* monoclinic K2GeSi6O15 (Cc): ML-r²SCAN static dielectric constant 6.09
* orthorhombic PtVF8 (Pmna): ML-r2SCAN+U and HSE06 static dielectric constant 5.29